ML-HSE06 + spin-orbit coupling predicts that GaAs0.0625P0.9375/In0.9375Ga0.0625P on AlAs0.375P0.625(001) (remark: this method failed a lab check) has a hole barrier from GaAs$_{0.0625}$P$_{0.9375}$ into In$_{0.9375}$Ga$_{0.0625}$P of -0.15 eV.
ML-r2SCAN+rVV10 predicts that LiVO2(OH)2 (space group P1) has an effective hole mass of 7.8 m0.